# Learned estimates of DFT results for possibly hypothetical materials

| Compound | Space group | Case | Theory | Vacuum work function [eV] |
|---|---|---|---|---|
| Hf3CAs | Cmcm | (111) surface plane | ML-DFT (r2SCAN) | 3.7 |
| BiBe | R-3m | (0001) surface plane | ML-DFT (r2SCAN) | 4.4 |